interface of SrSn0.5Ge0.5O3 with Na0.5Ag0.5TaO3 on SrTiO3(001) | an ML model of a dielectric-dependent hybrid+SOC (remark: this method failed a lab check) | valence band offset ΔEv (positive if lower in Na0.5Ag0.5TaO3) -0.8 eV
interface of SrTiO3 with BiAl0.25Sc0.75O3 on LaAl0.75Ga0.25O3(001) | an ML model of a dielectric-dependent hybrid+SOC (remark: this method failed a lab check) | valence band offset ΔEv (positive if lower in BiAl0.25Sc0.75O3) -1.0 eV
interface of YScO3 with PbHf0.25Ti0.75O3 on SrGeO3(001) | an ML model of a dielectric-dependent hybrid+SOC (remark: this method failed a lab check) | valence band offset ΔEv (positive if lower in PbHf0.25Ti0.75O3) -1.1 eV
interface of SrZrO3 with NaSbO3 on SrZrO3(001) | an ML model of a dielectric-dependent hybrid+SOC (remark: this method failed a lab check) | valence band offset ΔEv (positive if lower in NaSbO3) -0.1 eV